Surrogate-model predictions

Within ML-estimated r2SCAN+rVV10, Pnma PtGe(011) on R-3 SbI3(10-11) (remark: this method failed a lab check: work of separation) is found to have an ideal work of separation of 0.51 J/m^2.
Within ML-estimated r2SCAN+rVV10, F-43m NbFeSb(110) on Fmmm Rb2P3(111) is found to have an ideal work of separation of 1.33 J/m^2.
Within ML-estimated r2SCAN+rVV10, cubic TiNiSn(110) with a cubic CoAl(110) overlayer (remark: this method failed a lab check: work of separation) is found to have an ideal work of separation of 4.35 J/m^2.
Within ML-estimated r2SCAN+rVV10, B32 LiGa(100) with a cubic LiZn(111) overlayer is found to have an ideal work of separation of 1.45 J/m^2.